{"formula": "amorphous Si29Ga10S61", "xc": "ML-r2SCAN+D3", "remark": "a learned potential made the glass", "formation energy per atom (ΔE_f) [eV per atom]": -0.57}
{"formula": "trigonal Fe6O12SbW", "sg": "P-3c1", "xc": "ML-r2SCAN+U", "estimated energy band gap [eV]": 0.77}
{"formula": "LaGaO3/KNb0.5Ta0.5O3 heterojunction grown on PbSnO3(001)", "xc": "an ML model of a dielectric-dependent hybrid + spin-orbit coupling", "remark": "this method failed a lab check", "barrier height for electrons going from LaGaO3 to KTa0.5Nb0.5O3 [eV]": -2.00}
{"formula": "Zr2Pd on diamond(001)", "xc": "ML-r2SCAN meta-GGA", "interfacial energy σ [J m-2]": 2.70}
{"formula": "Au in Ni at 900 K", "xc": "ML-r2SCAN meta-GGA", "Gibbs free energy of grain boundary segregation [eV]": -0.59}
{"formula": "Ba2PdSb2", "sg": "C2/m", "xc": "ML-r2SCAN+rVV10", "bulk modulus B_0 [GPa]": 43.0}
{"formula": "monolayer ZrNCl/Ag(110) interface", "xc": "ML-r2SCAN+rVV10", "unrelaxed work of separation W_sep [J m-2]": 0.47}
{"formula": "amorphous Zn–Al–O (32 at.% Zn, 14.4 at.% Al and 53.6 at.% O)", "xc": "ML-r2SCAN meta-GGA", "remark": "a learned potential made the glass", "low-frequency dielectric constant": 10.7}
{"formula": "tetragonal Na4Nb4O16U", "sg": "I4_1/a", "xc": "ML-r2SCAN+U", "estimated energy band gap [eV]": 1.64}
{"formula": "CaZnAl3", "sg": "I4mm", "case": "(110) surface", "xc": "ML-r2SCAN meta-GGA", "work function [eV]": 3.89}
{"formula": "monoclinic GaIn2P3", "sg": "Cc", "case": "Mg substitutional on In (Mg_In), defect formation energy minimized over growth conditions", "xc": "ML-r2SCAN with HSE06 band edges", "remark": "further charges may be stable", "defect formation energy at mid-gap [eV]": 0.34}
{"formula": "Hf(0001)/SiS2(100) interface", "xc": "ML-r2SCAN+rVV10 with HSE06 band edges", "remark": "this method failed a lab check", "electron Schottky barrier [eV]": 2.02}
{"formula": "Er2Pt on SiGe(110)", "xc": "ML-r2SCAN with HSE06 band edges", "remark": "this method failed a lab check; 4f levels left out", "electron Schottky barrier [eV]": 0.59}
{"formula": "K3Bi(10-10) grown on hexagonal CdS(10-10)", "xc": "ML-r2SCAN+rVV10 with HSE06 band edges", "barrier height for holes going from K3Bi to CdS [eV]": 2.15}
{"formula": "cubic tin (Sn)", "sg": "Fd-3m", "case": "dilute P impurity", "xc": "ML-r2SCAN meta-GGA", "solution enthalpy referenced to the pure solute element [eV]": 0.60}
{"formula": "amorphous B–Ge–Si–O (17.8 at.% B, 11.6 at.% Ge, 6.9 at.% Si and 63.7 at.% O)", "xc": "ML-r2SCAN with HSE06's shift", "remark": "a learned potential made the glass; this method failed a lab check", "estimated E_g (Tauc) [eV]": 6.11}
{"formula": "BeCdSn2As4", "sg": "I-4", "case": "Al on Sn's site", "xc": "ML-r2SCAN+rVV10 with HSE06 band edges", "remark": "further charges may be stable", "(0/1-) thermodynamic transition level above the valence band edge [eV]": 0.01}
{"formula": "In0.3125Ga0.6875As0.375Sb0.625/In0.75Ga0.25As0.875Sb0.125 on InAs(001)", "xc": "ML-HSE06 + spin-orbit coupling", "remark": "this method failed a lab check", "barrier height for holes going from In0.3125Ga0.6875As0.375Sb0.625 to In0.75Ga0.25As0.875Sb0.125 [eV]": 0.29}
{"formula": "hexagonal tin carbide (SnC)", "sg": "P6_3mc", "case": "temperature: 300", "xc": "ML-r2SCAN meta-GGA", "direction-averaged phonon thermal conductivity of the isotopically pure crystal at room temperature from the Boltzmann transport equation with r2SCAN [W/(m·K)]": 175}
{"formula": "orthorhombic As5Nb14(100)", "sg": "Pnma", "xc": "ML-r2SCAN meta-GGA", "E_surf [J m-2]": 2.05}
{"formula": "monoclinic BaBi2O4", "sg": "C2/m", "case": "Bi_Ba + Ba_Bi antisite pair, charge: 0", "xc": "ML-r2SCAN+rVV10", "swap energy ΔE_swap for two nearby atoms [eV]": 1.21}
{"formula": "TiB2 on AlGaN2(0001)", "xc": "ML-r2SCAN with HSE06 band edges", "remark": "this method failed a lab check", "electron Schottky barrier [eV]": 2.37}
{"formula": "LaTi4N6", "sg": "Pm-3m", "xc": "ML-r2SCAN, quasi-harmonic to first order", "direction-averaged linear expansion coefficient α_L(300 K) computed with the r2SCAN functional [10⁻⁶/K]": 9.6}
{"formula": "hexagonal B2Sn3Y", "sg": "P6/mmm", "xc": "ML-r2SCAN meta-GGA", "bulk resistivity at room temperature [μΩ cm]": 23.1}
{"formula": "In(101) on SrMoO4(112) (scheelite structure)", "xc": "ML-r2SCAN+rVV10 with HSE06 band edges", "electron Schottky barrier [eV]": 0.86}
{"formula": "orthorhombic Ba3LaN4Sc", "sg": "Pmm2", "xc": "ML-r2SCAN meta-GGA", "estimated energy band gap [eV]": 0.76}
{"formula": "monoclinic AtHgSbSe2", "sg": "C2/m", "xc": "ML-r2SCAN+rVV10", "remark": "without LO-TO splitting", "top zone-centre optical mode [cm^-1]": 211}
{"formula": "amorphous W–Si–B–O (12.3 at.% W, 10.1 at.% Si, 8.3 at.% B and 69.4 at.% O)", "xc": "ML-r2SCAN+rVV10", "remark": "a learned potential made the glass", "Young's modulus [GPa]": 38.3}
{"formula": "Ba2MnSe3", "sg": "Pnma", "case": "(010) surface", "xc": "ML-r2SCAN+rVV10", "E_surf [J m-2]": 0.67}
{"formula": "monoclinic CoO8P2W", "sg": "P2_1/m", "xc": "ML-r2SCAN+U", "bulk modulus B_0 [GPa]": 57}
{"formula": "LaSb5O12(10-14) with a MgPd(110) overlayer", "xc": "ML-r2SCAN+rVV10", "remark": "this method failed a lab check", "work of separation (WoS) [J m-2]": 1.99}
{"formula": "monoclinic BiF7Kr(111)", "sg": "P2_1/c", "xc": "ML-r2SCAN+rVV10", "E_surf [J m-2]": 0.19}